The numbers that follow are not calculations or measurements: all are machine-learned estimates of what the specified method would give. Some random noise has been added.

Within the ML-estimated r2SCAN+rVV10 approximation, the relaxed interfacial work of separation for a film of Cr (110) on KCl (110) (rock salt type) with 9.1 boron atoms per square nanometre at the interface (remark: this method failed a lab check: a work of adhesion's change between two substrates) takes the value about 0.5 J/m².
As for a layer of CuZn (110) on a substrate of HfO<sub>2</sub> (111) (baddeleyite structure) with an amount of oxygen equivalent to 3/4 ML sandwiched between them (remark: this method failed a lab check: a work of adhesion's change between two substrates), the relaxed film-substrate work of separation with ML-estimated r2SCAN+rVV10 comes out at 2.0 J/m².
Our ML-estimated r2SCAN meta-GGA estimate of the dopant segregation energy (best interface site relative to the semiconductor interior, negative if the interface is preferred) for a single palladium interstitial at the interface between NbC (rock salt) and SiGe (110) (remark: an idealized interface) is about -1.8 eV.
The film-substrate work of separation (including relaxation, with the impurity remaining on the surface where it is more stable) obtained with ML-estimated r2SCAN+rVV10 for Sb (0001) on Zr-ended ZrB<sub>2</sub> (0001) (aluminium diboride type) with 11.5 boron atoms per square nanometre between them (remark: this method has passed no lab check, and failed one on pairs that react) is 1.6 J/m².
